Estimates for ideal, clean interfaces

- P4/mmm TiAl(101) on P42/mnm MoO2(001): surrogate r2SCAN+rVV10 work of separation (WoS) 3.23 J/m2
- CoSi (110) on a Nb (100) substrate: surrogate r2SCAN+rVV10 work of separation (WoS) 4.26 J/m2
- NdOBr (001) on a PrScO3 (001) substrate: surrogate r2SCAN+rVV10 work of separation (WoS) 0.51 J/m2
- I4/mmm NbPd3(001) on Pm-3m LaPb3(100): surrogate r2SCAN+rVV10 work of separation (WoS) 2.46 J/m2